Neural-network predictions for possibly hypothetical materials:

[ML-r²SCANh] Zn2Ga2TeP2Se [R3m]: predicted E_g^SOC = 1.3 eV